Estimates from a network trained on simulations for real and hypothetical materials (not calculations)

| crystal | functional | ρ_mass [g/cm³] |
|---|---|---|
| SiO₂-Al₂O₃-Y₂O₃ glass (30.6 mol% Al₂O₃ and 5.4 mol% Y₂O₃, balance SiO₂) | an ML model of a learned potential | 2.71 |
| amorphous As56Mg44 oxynitride with 7% N | an ML model of a learned potential | 3.60 |
| amorphous Ge36S21Se43 | an ML model of a learned potential | 3.79 |
| Si₀.₅₈Ta₀.₃₂Y₀.₁O₁.₇₈N₀.₂₂ glass | an ML model of a learned potential | 4.30 |
| SiO₂-MgO-Al₂O₃ glass (33.9 mol% MgO and 13 mol% Al₂O₃, balance SiO₂) | an ML model of a learned potential | 2.56 |
| amorphous Al39Ta38Se23 oxide | an ML model of a learned potential | 4.83 |
| Ta₂O₅-doped Sc₂O₃ glass (12 mol% Ta₂O₅) | an ML model of a learned potential | 4.51 |
| amorphous S54Ta38Al8 oxide | an ML model of a learned potential | 4.32 |
| amorphous Ga76Ta20Y4 oxide | an ML model of a learned potential | 5.09 |
| TiO₂-SiO₂-MgO glass (36 mol% SiO₂ and 14 mol% MgO, balance TiO₂) | an ML model of a learned potential | 3.27 |
| Al₂O₃/Y₂O₃-doped GeO₂ glass (7.3 mol% Al₂O₃ and 5.6 mol% Y₂O₃) | an ML model of a learned potential | 3.48 |
| Sc₀.₅Si₀.₂₉Al₀.₁₆Ti₀.₀₅O₀.₈₃N₀.₅₆ glass | an ML model of a learned potential | 3.44 |
| S₈₇Ge₁₃ glass | an ML model of a learned potential | 2.15 |
| S₃₄As₃₁Ga₂₃Ge₁₂ glass | an ML model of a learned potential | 3.99 |
| Sc₂O₃/Y₂O₃-doped SiO₂ glass (7.8 mol% Sc₂O₃ and 3.3 mol% Y₂O₃) | an ML model of a learned potential | 2.50 |
| Si₀.₅₅Ti₀.₃₂La₀.₁₃O₁.₆₉N₀.₁₇ glass | an ML model of a learned potential | 3.41 |
| amorphous Ge18Se82 | an ML model of a learned potential | 3.97 |
| amorphous As29Si11Se38Te22 | an ML model of a learned potential | 4.26 |
| a-SiAlON (32.8 at.% Si, 3.2 at.% Al, 51.2 at.% O and 12.8 at.% N) | an ML model of a learned potential | 2.45 |
| Al₂O₃-Y₂O₃-SiO₂-Ta₂O₅ glass (34.7 mol% Al₂O₃, 20.2 mol% Y₂O₃ and 6.5 mol% Ta₂O₅, balance SiO₂) | an ML model of a learned potential | 3.88 |
| Si₀.₆₆Ta₀.₂₁Al₀.₁₃O₁.₀₂N₀.₆₈ glass | an ML model of a learned potential | 4.00 |
| amorphous Si83La17 oxynitride with 40% N | an ML model of a learned potential | 3.43 |
| Al₂O₃/La₂O₃-doped TeO₂ glass (11.9 mol% Al₂O₃ and 1.7 mol% La₂O₃) | an ML model of a learned potential | 4.44 |
| S₆₂Sb₂₂Si₁₀Ga₆ glass | an ML model of a learned potential | 3.20 |
| Si₆₂As₂₃Ga₁₅ glass | an ML model of a learned potential | 4.10 |
| MgO-SiO₂-Al₂O₃ glass (31 mol% SiO₂ and 14.9 mol% Al₂O₃, balance MgO) | an ML model of a learned potential | 2.75 |
| MgO-doped SiO₂ glass (11 mol% MgO) | an ML model of a learned potential | 2.24 |
| S₅₂Te₄₈ glass | an ML model of a learned potential | 4.24 |
| amorphous Si58La36Y6 oxynitride with 32% N | an ML model of a learned potential | 4.44 |
| GeO₁.₅₃N₀.₃₁ glass | an ML model of a learned potential | 3.54 |
| amorphous Mg55Si45 oxynitride with 39% N | an ML model of a learned potential | 2.83 |
| MgO-SiO₂ glass (30 mol% SiO₂, balance MgO) | an ML model of a learned potential | 2.81 |